A fitted model's guesses (not simulated directly).

- amorphous La40Si38Sc22 oxide: ML-r2SCAN (remark: a learned potential made the glass) estimated band gap E_g including band-tail states 4.44 eV
- non-crystalline Y₀.₃Si₀.₃Sc₀.₂₁Al₀.₁₉O₁.₆₅: ML-r2SCAN (remark: a learned potential made the glass) estimated band gap E_g including band-tail states 4.44 eV